Values estimated by a neural network for known or invented materials:

ML-r²SCAN+U+rVV10 run on InMgVCl6 in C2 finished: hole mass = 1.4 mₑ
ML-r²SCAN run on RbK2ScF6 in P21/c finished: hole mass = 37 mₑ
ML-r²SCAN+rVV10 run on Ba3SnAs4 in Pnma finished: hole mass = 0.7 mₑ
ML-r²SCAN+rVV10 run on C2H12O4Te in P21/c finished: hole mass = 4 mₑ